# ML estimates for known or invented materials (not calculations)

Q: What does ML-DD-RSH-CAM give for the point defect V_O in BaCd2C2O6F2 in Cmcm (remark: further charges may be stable)?
A: The transition level ε(+/0) measured from the VBM is 4.18 eV.

Q: What does ML-r²SCAN give for glassy W79Al21 (remark: a learned potential made the glass)?
A: The E_form is 0.30 eV/atom.

Q: What does ML-r2SCAN+rVV10 with HSE06 band edges give for cubic NaBr (110)/tetragonal BaTiO3 (210)?
A: The valence band step from BaTiO3 to NaBr is -0.45 eV.

Task: estimate the ML-r²SCAN result for Pt3Rh on amorphous HfO2 with 4.5 O/nm² between them (remark: a learned potential made the glass).
Answer: unrelaxed work of adhesion 2.07 J/m^2

Q: What does an ML model of a dielectric-dependent hybrid+SOC give for the NaTaO3/SrZrO3 heterojunction, pseudomorphic on Na0.5Ag0.5TaO3(001) (remark: this method failed a lab check)?
A: The valence band step from SrZrO3 to NaTaO3 is 0.13 eV.

Q: What does ML-r²SCAN give for Ta2NbP2NO11 in P21/c (temperature: 300)?
A: The κ_L (avg., isotopically pure, 300 K, r2SCAN-BTE) is 5.2 W/(m K).

Task: estimate the ML-DD-RSH-CAM result for the point defect O_P in RuP4 in P-1 (remark: further charges may be stable).
Answer: transition level ε(0/-) measured from the VBM 1.42 eV

Task: estimate the ML-r²SCAN result for Cu3La on amorphous ZrO2 (remark: a learned potential made the glass).
Answer: unrelaxed work of adhesion 2.85 J/m^2

Q: What does ML-r2SCAN+rVV10 give for 49In2O3-37Al2O3-14Ga2O3 glass (mol%) (remark: a learned potential made the glass)?
A: The E_form is -2.33 eV/atom.

Q: What does ML-r2SCAN+rVV10 give for LaO2H2Cl in P2_1/m?
A: The effective hole mass is 1.91 m₀.

Task: estimate the ML-r2SCAN+U result for RbCoInF6 in C2/c.
Answer: estimated bandgap 3.34 eV

Task: estimate the ML-r2SCAN+rVV10 result for amorphous Nb30Ti27Zr26Ta17 oxide (remark: a learned potential made the glass).
Answer: E 103 GPa